Surrogate-model predictions

a SrSe(100)/BaSiO3(001) junction was studied in surrogate r2SCAN+rVV10, where its W_sep equals 0.85 J m⁻².
a Sr2Ru3O10(10-1)/KF(100) junction was studied in surrogate r2SCAN+rVV10 (remark: this method failed a lab check: work of separation), where its W_sep equals 0.46 J m⁻².
Within surrogate r2SCAN+rVV10, P63/mmc MnBi(10-10) on R-3c AlF3(11-20) (remark: this method failed a lab check: work of separation) is found to have a W_sep of 0.37 J m⁻².
a TaSi2(0001)/NbSe2(0001) junction was studied in surrogate r2SCAN+rVV10, where its W_sep equals 1.39 J m⁻².
Within surrogate r2SCAN+rVV10, P213 RhSi(110) on Pm-3m NdZn(111) is found to have a W_sep of 2.9 J m⁻².
Au(111) on top of YVO4(110) was studied in surrogate r2SCAN+rVV10 (remark: this method failed a lab check: a work of adhesion's change between two substrates), where its W_sep equals 0.5 J m⁻².
an Al(111)/AlB2(10-12) junction was studied in surrogate r2SCAN+rVV10, where its W_sep equals 1.95 J m⁻².
Within surrogate r2SCAN+rVV10, a Ti5Si3(0001)/YH2(111) junction is found to have a W_sep of 2.01 J m⁻².
Within surrogate r2SCAN+rVV10, a Pb(100)/MgWO4(110) junction (remark: this method failed a lab check: work of separation) is found to have a W_sep of 0.39 J m⁻².
a LiPd(0001)/SrCaGe(001) junction was studied in surrogate r2SCAN+rVV10 (remark: this method failed a lab check: work of separation), where its W_sep equals 1.95 J m⁻².
a Ni3Si(111)/cubic C(111) junction was studied in surrogate r2SCAN+rVV10 (remark: this method failed a lab check: work of separation), where its W_sep equals 5.63 J m⁻².
Pm-3m Sr3SnO(110) on Pna21 CdP2(100) was studied in surrogate r2SCAN+rVV10 (remark: this method failed a lab check: work of separation), where its W_sep equals 1.04 J m⁻².
a LaSn3(110)/Ir2P(110) junction was studied in surrogate r2SCAN+rVV10, where its W_sep equals 2.78 J m⁻².
Within surrogate r2SCAN+rVV10, Cu(001) on LaOBr(001) (matlockite structure) (remark: this method failed a lab check: a work of adhesion's change between two substrates) is found to have a W_sep of 0.45 J m⁻².
an AgScSe2(10-10)/Ca3AsN(100) junction was studied in surrogate r2SCAN+rVV10, where its W_sep equals 0.78 J m⁻².
an YGa2(10-11)/PtSi(101) junction was studied in surrogate r2SCAN+rVV10, where its W_sep equals 2.48 J m⁻².
Within surrogate r2SCAN+rVV10, I4/mmm Mn2Au(110) on P63/mcm Y5Si3(0001) is found to have a W_sep of 2.36 J m⁻².
Within surrogate r2SCAN+rVV10, R-3c Ni3C(11-23) on Fd-3m LaRh2(100) is found to have a W_sep of 3.52 J m⁻².
Within surrogate r2SCAN+rVV10, a ScGe2(010)/Y4C5(100) junction is found to have a W_sep of 1.88 J m⁻².
a Cu(100)/SrSe(100) junction was studied in surrogate r2SCAN+rVV10 (remark: this method failed a lab check: work of separation), where its W_sep equals 0.91 J m⁻².
a SrNbO3(010)/LuPd(110) junction was studied in surrogate r2SCAN+rVV10, where its W_sep equals 1.96 J m⁻².
Within surrogate r2SCAN+rVV10, Fm-3m TiC(100) on Fm-3m NaCl(100) (remark: this method failed a lab check: work of separation) is found to have a W_sep of 0.3 J m⁻².
Within surrogate r2SCAN+rVV10, NiAl(110) on OsO2(101) (rutile structure) (remark: this method has passed no lab check, and failed one on pairs that react) is found to have a W_sep of 2.79 J m⁻².
Li(110) on VB(101) (CrB structure) was studied in surrogate r2SCAN+rVV10 (remark: this method has passed no lab check, and failed one on pairs that react), where its W_sep equals 2.34 J m⁻².
a NdCuS2(001)/HfS2(0001) junction was studied in surrogate r2SCAN+rVV10, where its W_sep equals 0.32 J m⁻².
a LaSb(100)/Ti3Al(10-10) junction was studied in surrogate r2SCAN+rVV10, where its W_sep equals 2.21 J m⁻².
a Nb3Au(110)/Bi2Ru2O7(110) junction was studied in surrogate r2SCAN+rVV10, where its W_sep equals 4.88 J m⁻².
Within surrogate r2SCAN+rVV10, Cmcm Nb2B3(010) on C2/c Y2GeO5(10-1) (remark: this method failed a lab check: work of separation) is found to have a W_sep of 2.26 J m⁻².
a V5Si3(101)/Nb(110) junction was studied in surrogate r2SCAN+rVV10, where its W_sep equals 4.4 J m⁻².
Pd(001) on C-ended Ti3AlC(001) (antiperovskite structure) was studied in surrogate r2SCAN+rVV10 (remark: this method has passed no lab check, and failed one on pairs that react), where its W_sep equals 4.08 J m⁻².
Within surrogate r2SCAN+rVV10, an Ag(111)/RuSb2(010) junction (remark: this method failed a lab check: work of separation) is found to have a W_sep of 1.4 J m⁻².
Within surrogate r2SCAN+rVV10, a V3B4(110)/Co2B(101) junction is found to have a W_sep of 4.3 J m⁻².